Estimated by a model fitted to DFT

At the estimated HSE06 level, Ti on Hf's site next to interstitial Ni in ferroelectric orthorhombic HfO2 shows a binding energy (positive if they attract) (Ti_Hf(-2) + Ni_i(0) → Ti_Hf–Ni_i(-2)) of 0.7 eV.